Machine-learning estimates, not calculations

InGaZnO4 (P2/m), Nb on In's site next to Zr on Ga's site, an ordered alloy by ML-estimated HSE06 -> binding energy (positive if they attract) (Nb_In(+2) + Zr_Ga(+1) → Nb_In–Zr_Ga(+3)) -0.34 eV
zinc-blende GaSb, interstitial Pt atoms [+1] by ML-estimated r2SCAN -> diffusion barrier 0.38 eV
wurtzite AlN, one Ga atom in place of a host Al atom as a nearest neighbour of interstitial O by ML-HSE06 -> pair binding energy (Ga_Al(0) + O_i(+1) → Ga_Al–O_i(+1)) 0 eV
tetragonal SrTiO3, one K atom in place of a host Sr atom adjacent to the Ba_Ti substitutional defect by surrogate HSE06 -> binding energy in the neutral charge state 0.32 eV
bixbyite In2O3, first-neighbour pair formed by one Te atom in place of a host O atom and the Zr-on-In substitution by ML-HSE06 -> energy released by the reaction Te_O(0) + Zr_In(+1) → Te_O–Zr_In(+1) 0.04 eV
rock-salt MgO, Be_Mg substitutional defect as a nearest neighbour of one F atom in place of a host O atom by ML-estimated HSE06 -> reaction energy gain for Be_Mg(0) + F_O(+1) → Be_Mg–F_O(+1) 0.49 eV
alpha-quartz SiO2, nearest-neighbor pair of a Cr_i interstitial and Zr replacing a Si atom by ML-HSE06 -> association energy for Zr_Si(0) + Cr_i(+2) → Zr_Si–Cr_i(+2) 0.41 eV
wurtzite ZnO (P63mc), one Ge atom in place of a host Zn atom in the first coordination shell of substitutional S on the O site by ML-predicted HSE06 -> binding energy (attraction positive) for Ge_Zn(+2) + S_O(0) → Ge_Zn–S_O(+2) -0.06 eV
wurtzite BeO, one Ni atom in an interstitial position immediately neighbouring an extra Li atom between lattice sites by surrogate HSE06 -> complex binding energy for total charge +2 -0.75 eV
monoclinic HfO2, interstitial Na next to interstitial O by ML-predicted HSE06 -> pair binding energy (Na_i(+1) + O_i(-2) → Na_i–O_i(-1)) 0.95 eV
cubic Sc2O3, Al at a Sc site paired with Na at a Sc site by ML-predicted HSE06 -> binding energy (positive if they attract) (Al_Sc(+1) + Na_Sc(0) → Al_Sc–Na_Sc(+1)) 0.89 eV
2H-WSe2, La on the W site paired with a Mn_i interstitial by surrogate HSE06 (remark: shallow levels aren't counted) -> thermodynamic charge transition level (+1/0) from the valence band 1.03 eV